Surrogate-model predictions for materials that may not exist.

| compound | theory | interface energy [J/m²] |
|---|---|---|
| PtGe2 contact on SiGe (110) | ML-r2SCAN | 0.7 |
| Cu3Se2 contact on CdSe (10-10) | ML-r2SCAN | 0.4 |
| ZrC contact on InAlP2 (110) | ML-r2SCAN | 0.4 |
| Zn contact on SiGe (001) | ML-r2SCAN | 0.8 |
| Hf3Si2 contact on GaN (10-10) | ML-r2SCAN | 0.6 |
| TiGa3 on ZnO(10-10) | ML-r2SCAN | 0.1 |
| ScCu on AlGaN2(10-10) | ML-r2SCAN | -1.5 |
| CuGa2 contact on AlN (000-1) | ML-r2SCAN | 1.5 |
| OsB2 contact on 4H-SiC (0001) | ML-r2SCAN | 1.8 |
| ZrOs contact on BeTe (110) | ML-r2SCAN | 0.7 |
| ZrSi2 contact on GaN (0001) | ML-r2SCAN | 0.6 |
| YB2 contact on c-BN (110) | ML-r2SCAN | 3.6 |
| Sr5Ge3 on SiGe(110) | ML-r2SCAN | 0.4 |
| V3Ir on 6H-SiC(0001) | ML-r2SCAN | 2.1 |
| LaRu2 contact on CdTe (110) | ML-r2SCAN | -1.0 |
| YSn3 contact on GaN (10-10) | ML-r2SCAN | 0.4 |